Machine-learning estimates for real and hypothetical materials:

We ran ML-r2SCAN+rVV10 on C8H13N3O5 in P2_1 (remark: without LO-TO splitting) and found that its top zone-centre optical mode is 3438 cm-1.
We ran ML-r2SCAN+rVV10 with HSE06 band edges on monolayer HfS2 on Mg(10-10) (remark: this method failed a lab check) and found that its Schottky barrier height for electrons is 0.25 eV.